These calculated values have been blurred a little, so none is exact

Compound, Symmetry, Case, Method, Remark, Result
rhombohedral LaAlO3, R-3c, Hf at a site normally held by Al as a nearest neighbour of a vacancy on the O sublattice, approximate HSE06, -, binding energy (positive if they attract) (between neutral defects) 0.48 eV
hexagonal La2O3, -, "Ca_La with a neighbouring V_La, q = -4", approximate HSE06, "The guest and the vacancy have formal charges of one sign, so they may repel, and be kept together only by the definition", activation energy for migration (within the (0 0 1) plane) 1.28 eV
polar orthorhombic HfO2, Pca21, nearest-neighbour pair of the Si_Hf substitutional defect and C occupying one O site, approximate HSE06, -, binding energy with pair and constituents neutral 2.16 eV
bulk hexagonal BN, -, Al_B substitutional defect directly beside substitutional Al on the B site, approximate HSE06, -, binding energy (Fermi level at the valence band's top) 0.95 eV
MgO, -, "Ca on interstitial sites in the +2 charge state, rock-salt", approximate HSE06, "r2SCAN's barrier changed by -0.37 eV from the smaller supercell to the larger, so it may not be converged in the cell's size; In r2SCAN a form with the displaced host atom further from the guest, or the host further rearranged, lies up to 0.2 eV below the lowest compact form", migration barrier (in all three dimensions) 1.12 eV
"hafnon, HfSiO4", -, phosphorus replacing a silicon atom paired with a Si_Hf substitution, approximate HSE06, -, complex binding energy for total charge -1 1.15 eV
fluorite CaF2, -, Na on Ca's site next to interstitial F, approximate HSE06, -, binding energy (positive if they attract) (Na_Ca(-1) + F_i(-1) → Na_Ca–F_i(-2)) -0.83 eV
cubic GaAs, -, B_Ga-Te_As pair, approximate HSE06, -, binding energy (positive if they attract) (Fermi level at the conduction band's bottom) 0.08 eV
monoclinic ZrO2, -, Ga_Zr-V_O pair, approximate HSE06, -, thermodynamic charge transition level (-2/-3) from the valence band 5.26 eV
TiC, -, "F on interstitial sites, rock-salt", approximate r2SCAN, -, migration barrier (in all three dimensions) 4.76 eV
w-AlN, -, Hf on Al's site next to interstitial H, approximate HSE06, -, pair binding energy at total charge +2 -0.32 eV
zinc-blende InP, -, empty In lattice site next to a single Sn atom replacing In, approximate HSE06, Sn_In–v_In can rearrange into a lower defect, ε(-1/-2) above the valence band maximum 1.23 eV
bulk 2H-MoS2, -, Ta replacing a Mo atom next to interstitial H, approximate HSE06, -, position of the 0/-1 level above the VBM 1.49 eV
Mo, Im-3m, "N interstitial, bcc", approximate r2SCAN, -, migration enthalpy (in all three dimensions) 1.09 eV
germanium, -, B_Ge substitutional defect immediately neighbouring P at a site normally held by Ge, approximate HSE06, -, "binding energy, neutral complex from neutral partners 0.96 eV"
HfZrO4, Pc, "complex of substitutional Sc on the Hf sublattice and Y at a Zr site, an ordered alloy", approximate HSE06, the host may rearrange around Sc_Hf–Y_Zr(+1), transition level above valence band (+1/0) 0.9 eV